Rough figures, taken from calculations and perturbed at random.

Based on approximate r²SCAN+rVV10 with HSE06 band edges, the electron barrier from the lower sheet into the upper for the 2D heterostructure WSSe/ZrSe2 is estimated at 1.49 eV.
The approximate r2SCAN meta-GGA prediction for the top of the highest hop in which the guest moves of vacancy-mediated silicon diffusion on the yttrium sublattice in YOF (R-3m, no. 166, rhombohedral, doubly negative) is about 2.3 eV.
The top of the highest hop in which the guest moves for vacancy-mediated germanium diffusion on the aluminum sublattice in AlAs (F-43m, no. 216, zinc-blende, doubly negative), according to approximate r2SCAN meta-GGA, is about 2.35 eV.
Note on vacancy-mediated zirconium diffusion on the titanium sublattice in TiO2 (P42/mnm, no. 136, rutile, net charge -4): migration barrier (along [0 0 1]) with approximate r2SCAN meta-GGA is 2.1 eV.
